Machine-learning estimates, not calculations

- P6/mmm TiB2(10-11) on P63mc ZnO(0001)A: ML-predicted r²SCAN+rVV10 (remark: this method failed a lab check: work of separation) work of separation 2.5 J/m^2
- L12 CuAu3(111) covered by monoclinic TaTe2(20-1): ML-predicted r²SCAN+rVV10 work of separation 0.9 J/m^2